crystal, space group, case, method, remark, result
SrMnAc2S5, Amm2, -, ML-DFT (r2SCAN), -, predicted band gap 1.50 eV
Ti₂NbRh₅Si₂(110) surface, #127, -, ML-r2SCAN+rVV10, -, surface energy 2.44 J/m2
Sr₂Te₃SO₁₄(101) surface, #2, from the bulk band edges, ML-DFT (r2SCAN), -, ionization potential 7.14 eV
Li₁₀Ca₂Te₃Se₄, #164, -, ML-r2SCAN+rVV10, -, predicted band gap 2.45 eV
CoSnS₃, #136, -, ML-DFT (r2SCAN), -, predicted band gap 0.00 eV
"Pd₃Ta on a HfO₂ substrate, with 4.5 O/nm² at the interface", -, -, ML-DFT (r2SCAN), a learned potential made the glass; this method failed a lab check, effective work function 4.81 eV
Ti₀.₈Hf₀.₂O₂/1L-WS₂ gate stack, -, -, ML-r2SCAN with hybrid band edges, a learned potential made the glass; this method failed a lab check, electron barrier 0.21 eV
Ti₅MnGe₃Ru₆Rh, #5, -, ML-DFT (r2SCAN), -, formation energy -0.72 eV/atom
MgAg/β-Ga₂O₃(100) interface, -, -, ML-r2SCAN with HSE06 band edges, this method failed a lab check, electron barrier 0.09 eV
amorphous B80Si11Li9 oxide, -, -, ML-r2SCAN with HSE06's shift, a learned potential made the glass; this method failed a lab check, predicted Tauc gap 7.85 eV
ScCo₄Zn₈, #139, -, ML-DFT (r2SCAN), -, bulk modulus 121 GPa
Bi6ZrO8(PO4)2, C2, -, ML-hybrid DFT (HSE06), -, electronic permittivity 4.47